Estimated by a model fitted to DFT

{"formula": "zinc-blende AlAs", "case": "nearest-neighbour pair of In at a site normally held by Al and a single K interstitial", "xc": "estimated HSE06", "binding energy of the complex formed via In_Al(0) + K_i(+1) → In_Al–K_i(+1) [eV]": 0.11}
{"formula": "bixbyite In2O3", "case": "Al on In's site next to Si on O's site", "xc": "estimated HSE06", "binding energy (positive if they attract) (Fermi level at the host's own trapped hole's level) [eV]": 1.21}
{"formula": "silicon", "case": "first-neighbour pair formed by the Au_Si substitutional defect and one Pt atom in place of a host Si atom", "xc": "ML-HSE06", "complex binding energy for total charge -2 [eV]": 1.39}
{"formula": "monoclinic HfO2", "sg": "P21/c", "case": "substitutional W on the Hf sublattice paired with a K atom at an interstitial site", "xc": "ML-predicted HSE06", "E_B (neutral) [eV]": 1.23}